Learned estimates of DFT results (not first-principles results).

| Formula | Functional | Remark | Work of separation per unit area [J m⁻²] |
|---|---|---|---|
| rock-salt NbN(100)/TiTe2(0001) | ML-r2SCAN+rVV10 | this method failed a lab check | 1.1 |
| t-HfO2(001)/Ru7B3(0001) | ML-r2SCAN+rVV10 | this method failed a lab check | 2.0 |
| F-43m GaN(110) on I4/mmm TiAl3(001) | ML-r2SCAN+rVV10 | this method failed a lab check | 3.2 |
| P63mc CdS(10-10) on P-3m1 PtS2(0001) | ML-r2SCAN+rVV10 | this method failed a lab check | 0.3 |
| SrSiO3(10-1)/MgAg(110) | ML-r2SCAN+rVV10 | this method failed a lab check | 0.9 |
| HfS2(0001)/KZnF3(110), fit 2 | ML-r2SCAN+rVV10 | this method failed a lab check | 0.2 |
| Ta2B(001)/ZnAs(100) | ML-r2SCAN+rVV10 | this method failed a lab check | 3.1 |
| CoSi(100)/Nb3B2(110), fit 2 | ML-r2SCAN+rVV10 | this method failed a lab check | 4.5 |
| Hf(0001)/Cr2AlC(0001) | ML-r2SCAN+rVV10 | this method failed a lab check | 5.1 |
| RuB2(110)/Co2MnSi(110) | ML-r2SCAN+rVV10 | this method failed a lab check | 4.2 |
| InPO4(011)/rhombohedral Al2O3(11-23) | ML-r2SCAN+rVV10 | this method failed a lab check | 1.4 |
| NaCl(110)/Si(110) | ML-r2SCAN+rVV10 | this method failed a lab check | 0.6 |
| Fd-3m Si(111) on F-43m BeSe(110) | ML-r2SCAN+rVV10 | this method failed a lab check | 1.1 |
| Sn(101)/CuNbO3(110) | ML-r2SCAN+rVV10 | this method failed a lab check | 0.7 |
| WN(0001)/Ba2HfS4(001) | ML-r2SCAN+rVV10 | this method failed a lab check | 1.7 |
| tetragonal YSi2(001)/ZrTe(10-10) | ML-r2SCAN+rVV10 | this method failed a lab check | 0.7 |
| Pr(0001)/CaO(100) | ML-r2SCAN+rVV10 | this method failed a lab check | 0.8 |
| cubic HfO2(111)/CsAgO(100) | ML-r2SCAN+rVV10 | this method failed a lab check | 0.5 |
| Ca2Sn(101)/CdZnTe2(100) [zincblende (110)] | ML-r2SCAN+rVV10 | this method failed a lab check | 1.2 |
| Au(111)/BaCu2S2(001) | ML-r2SCAN+rVV10 | this method failed a lab check | 1.6 |
| Bi2Te3(0001)/HfMo2(111) | ML-r2SCAN+rVV10 | this method failed a lab check | 2.5 |
| P-4m2 AlInP2(100) [zincblende (110)] on C2/m Ga2O3(100), fit 2 | ML-r2SCAN+rVV10 | this method failed a lab check | 0.7 |
| ZrMo2O8(11-1)/LuNbO4(010) | ML-r2SCAN+rVV10 | this method failed a lab check | 1.1 |
| NaHoS2(10-14)/ZnTe(110) | ML-r2SCAN+rVV10 | this method failed a lab check | 0.4 |
| P63/mmc La(0001) on I4/mmm Dy2O2Te(101) | ML-r2SCAN+rVV10 | this method failed a lab check | 1.3 |
| P-3m1 SnSe2(0001) on P63/mmc Li3P(0001) | ML-r2SCAN+rVV10 | this method failed a lab check | 0.6 |
| Sn(110)/hexagonal La(0001) | ML-r2SCAN+rVV10 | this method failed a lab check | 2.3 |
| SrSn(010)/Er2O2Se(01-11) | ML-r2SCAN+rVV10 | this method failed a lab check | 0.6 |
| CaTe(100)/Ba4As2O(001) | ML-r2SCAN+rVV10 | this method failed a lab check | 0.6 |
| WSe2(0001)/Rh(100) | ML-r2SCAN+rVV10 | this method failed a lab check | 1.5 |
| Pm-3n Nb3Sn(110) on I-42m Cu2HgGeS4(001), fit 2 | ML-r2SCAN+rVV10 | this method failed a lab check | 3.8 |
| CuAlS2(101)/Ag3PS4(100) | ML-r2SCAN+rVV10 | this method failed a lab check | 0.6 |